Estimates, from a fitted model

Columns: ML-estimated atomic volume [Å³/atom]; ML-estimated elastic modulus E [gigapascals]; ML-estimated shear modulus [GPa]; ML-estimated fusion temperature [kelvins]; ML-estimated Debye temperature Θ_D [kelvins]
NaSbAu, 24 36 13.3 880 162
TaH7N2O5, 9.0 39 15.4 590 330
SP2.82Pb0.18, 22 35 14.4 810 254
AlGe2, 19.4 90 36.3 770 320
Pt0.4Mn0.12Ni0.18Sr0.3MoO4, 14.4 80 31.2 1300 323
K4Zr3Te16, 34 30 11.7 990 160
Ni2Zn(AsO4)2, 11.3 140 54 1500 462
F2O3SZn2, 12.3 68 26.9 950 357
Na3B12H12I, 11.2 32 13.5 870 376
YbCuTl, 22 67 25.5 980 182
Rb2Sr4O2N2H2S, 21 50 19.6 1100 252
cubic Ag3ScSe2 (I4132, cubic), 20 59 21.8 1300 196
Na3HoAs2, 23 64 27.3 1300 285
orthorhombic Y4Au2O9 (Pbcn, orthorhombic), 13.5 170 64 1900 384
Li3YTe2O9, 11.1 160 63 1500 511
BaHf2CdO6, 13.6 210 84 2300 416